rhombohedral Zr$_7$Tl$_2$Sn$_3$C$_5$ [R$\bar{3}$] / ML-DFT (r2SCAN) / Poisson ratio: 0.261
cubic CoPd$_6$Te [Fm$\bar{3}$m] / ML-DFT (r2SCAN) / Poisson ratio: 0.379